Surrogate-model predictions

Within estimated HSE06, a hydrogen interstitial beside beryllium on the aluminum site in α-Al2O3 is found to have a binding energy of the +2 complex of 0.38 eV. The Al-on-Hf substitution as a nearest neighbour of a vacancy on the Hf sublattice in monoclinic HfO2 was studied in surrogate HSE06, where its binding energy evaluated at the conduction band's bottom equals -0.01 eV. Within ML-HSE06, Al on Sn's site next to S on O's site in litharge-type SnO (remark: shallow levels aren't counted) is found to have a charge transition level (0/-1) below the conduction band minimum of 0.28 eV. Within ML-estimated HSE06, Mn occupying one Zn site and K at a site normally held by Zn on neighbouring sites in wurtzite ZnO is found to have a binding energy (positive if they attract) (between neutral defects) of 1.75 eV. The Na_i defect directly beside the C_i defect in cubic diamond (C) was studied in ML-estimated HSE06, where its binding energy for C_i(-1) + Na_i(+1) → C_i–Na_i(0) equals 3.21 eV. P on Ga's site next to interstitial O in β-Ga2O3 (C2/m) was studied in surrogate HSE06, where its binding energy (positive if they attract) (P_Ga(+2) + O_i(-2) → P_Ga–O_i(0)) equals 2.4 eV. The nearest-neighbour configuration of the Cr_i defect and a single As atom replacing Ge in diamond-cubic Ge was studied in surrogate HSE06, where its charge-conserving binding energy for As_Ge(+1) + Cr_i(+1) → As_Ge–Cr_i(+2) equals -0.18 eV. Within estimated HSE06, Sn substituting for Ga next to interstitial Li in wurtzite GaN is found to have a binding energy evaluated at mid-gap of -0.45 eV. The O_As-V_As pair, q = -2 in GaAs (F-43m) (zinc-blende) was studied in ML-estimated r2SCAN, where its hopping barrier for long-range diffusion equals 2.69 eV. Sb_int in the +3 charge state in ZrSiO4 (I41/amd) (zircon-type) was studied in surrogate HSE06, where its migration barrier equals 1.04 eV. Sb on Sn's site next to interstitial Ni in rutile SnO2 was studied in ML-estimated HSE06, where its equilibrium binding energy at the conduction band's bottom equals 0.14 eV. A H_i interstitial beside an arsenic atom occupying a titanium site in tetragonal SrTiO3 (I4/mcm) was studied in surrogate HSE06, where its binding energy of the 0 complex equals 0.23 eV. Within ML-predicted HSE06, a single Hf atom replacing Mg directly beside Ga on the Mg sublattice in rock-salt MgO is found to have a binding energy (positive if they attract) (Fermi level at the valence band's top) of -0.71 eV. Within ML-estimated HSE06, a complex of C in place of one Si atom and Mg substituting for Si in β-Si3N4 (remark: shallow levels aren't counted) is found to have a CBM-referenced depth of ε(+1/0) of 5.4 eV. Within estimated HSE06, the nearest-neighbour configuration of a single Ga atom replacing Zr and one Ag atom in place of a host Zr atom in monoclinic ZrO2 (P21/c) (remark: shallow levels aren't counted) is found to have a transition level above valence band (0/-1) of 0.99 eV. Within ML-HSE06, Ag in place of one Al atom paired with Si in place of one O atom in rhombohedral LaAlO3 (R-3c) (remark: shallow levels aren't counted) is found to have a transition level above valence band (-2/-3) of 3.79 eV. P_i with charge -1 in wurtzite BeO was studied in surrogate HSE06, where its energy barrier for diffusion (excluding formation) equals 1.62 eV. Cd substituting for Ca and Se occupying one F site side by side in CaF2 (Fm-3m) was studied in estimated HSE06 (remark: shallow levels aren't counted), where its E_C − ε(+4/+3) equals 9.21 eV. Zr on the Al sublattice directly beside As at a site normally held by N in wurtzite AlN was studied in surrogate HSE06 (remark: shallow levels aren't counted), where its transition level above valence band (0/-1) equals 4.97 eV. A single Ti atom replacing Ge and Be at a site normally held by Ge side by side in rutile GeO2 was studied in surrogate HSE06 (remark: shallow levels aren't counted), where its ε(0/-1) referenced to the valence band edge equals 0.89 eV. Interstitial K next to interstitial Mn in 4H-SiC was studied in ML-predicted HSE06 (remark: shallow levels aren't counted), where its E(+3/+2) − E_VBM equals 0.53 eV. A Be_Si substitution paired with interstitial Cu in low quartz (SiO2) was studied in ML-estimated HSE06, where its binding energy for all-neutral constituents equals 7.4 eV. A missing boron atom beside a Mg_B substitution in BN (F-43m) was studied in surrogate HSE06, where its binding energy of the complex formed via Mg_B(-1) + v_B(-3) → Mg_B–v_B(-4) equals -1.15 eV. A complex of substitutional Ge on the In site and one N atom in an interstitial position at nearest-neighbour separation in bixbyite In2O3 was studied in ML-estimated HSE06 (remark: shallow levels aren't counted), where its transition level above valence band (+3/+2) equals 0.95 eV.